Learned estimates of DFT results for materials that may not exist

TiAl on Si(110) by ML-DFT (r2SCAN) -> interface energy 0.24 J/m²
TiAl(101)/InN(10$\bar{1}$0) interface by ML-r2SCAN+rVV10 with HSE06 band edges (remark: this method failed a lab check) -> electron barrier -0.78 eV
Sm3YW2S12 [P222] by ML-r2SCAN+U -> hole mass 1.43 m_e
monolayer PtTe2 on Nb2CS2 by ML-r2SCAN+rVV10 with HSE06 band edges (remark: this method failed a lab check) -> electron barrier 1.02 eV